Calculated results with some random noise added

Task: estimate the approximate HSE06 result for substitutional As on the Si site with B substituting for Si as its nearest neighbour in 4H-SiC [P63mc].
Answer: binding energy of the neutral pair 3.32 eV

Q: What does approximate HSE06 give for a fluorine atom occupying an oxygen site beside barium replacing a hafnium atom in baddeleyite-type HfO2?
A: The E(-1/-3) − E_VBM is 5.34 eV.

Task: estimate the approximate HSE06 result for Ga on Hf's site next to W on Hf's site in HfZrO4 [Pc] (an ordered alloy) (remark: the host may rearrange around Ga_Hf(+1); a level of Ga_Hf–W_Hf may be missing).
Answer: complex binding energy with E_F at the host's own trapped hole's level 0.26 eV

Task: estimate the approximate HSE06 result for an extra H atom between lattice sites immediately neighbouring substitutional Si on the Y site in cubic Y2O3 [Ia-3].
Answer: neutral complex dissociation energy 3.23 eV

Task: estimate the approximate HSE06 result for the nearest-neighbour pair of an extra F atom between lattice sites and the Al_Si substitutional defect in silicon.
Answer: binding energy of the neutral pair 2.93 eV

Q: What does approximate HSE06 give for the Zn_Al substitutional defect paired with Ti occupying one Al site at nearest-neighbour distance in α-Al2O3?
A: The binding energy in the neutral charge state is 3.73 eV.

Q: What does approximate HSE06 give for N on Ge's site next to a vacancy of Ge in germanium?
A: The defect-pair binding energy for N_Ge(0) + v_Ge(-2) → N_Ge–v_Ge(-2) is 1.89 eV.

Task: estimate the approximate HSE06 result for N substituting for O and N on the O sublattice on neighbouring sites in anatase TiO2 (remark: a level of N_O–N_O may be missing).
Answer: neutral-state association energy 2.18 eV

Q: What does approximate HSE06 give for a complex of a Ge atom occupying an Al site and a Ge atom occupying an Al site in w-AlN (remark: the host may rearrange around Ge_Al–Ge_Al(-2))?
A: The complex binding energy with E_F at the conduction band's bottom is -0.08 eV.

Q: What does approximate HSE06 give for N on the O sublattice paired with the O monovacancy at nearest-neighbour distance in bixbyite In2O3 (remark: the host may rearrange around N_O–v_O(+4))?
A: The thermodynamic charge transition level (+4/+1) from the valence band is 1.12 eV.

Q: What does approximate HSE06 give for the V_Si-O_i pair in β-Si3N4 (remark: v_Si–O_i(-1) can rearrange into a lower defect; v_Si–O_i can rearrange into a lower defect; v_Si can rearrange into a lower defect)?
A: The binding energy (positive if they attract) (v_Si(-1) + O_i(0) → v_Si–O_i(-1)) is 2.73 eV.

Task: estimate the approximate r2SCAN result for interstitial Na with charge +1 in BN (hexagonal).
Answer: migration enthalpy (within the (0 0 1) plane) 0.26 eV

Q: What does approximate r2SCAN give for Ni_int^0 in GaP (zinc-blende)?
A: The migration barrier (in all three dimensions) is 0.64 eV.

Q: What does approximate r2SCAN give for migration of interstitial C in Y3Al5O12 [Ia-3d] (garnet, charge +4)?
A: The migration barrier (in all three dimensions) is 1.93 eV.

Task: estimate the approximate r2SCAN result for vacancy-mediated silver diffusion in Ta [Im-3m] (bcc, on Ta's site, paired with a vacancy of Ta).
Answer: migration barrier (in all three dimensions) 0.97 eV

Task: estimate the approximate r2SCAN result for Hf_int in the 0 charge state in WS2 [P63/mmc] (bulk 2H) (remark: In r2SCAN a form with the displaced host atom further from the guest, or the host further rearranged, lies up to 0.2 eV below the lowest compact form; If the spin changes on the way, to 2 unpaired electrons, the barrier in r2SCAN could be as low as 0.64 eV; If the spin changes on the way, to 2 unpaired electrons, the barrier in HSE06 could be as low as 0.69 eV).
Answer: diffusion barrier (within the (0 0 1) plane) 1.09 eV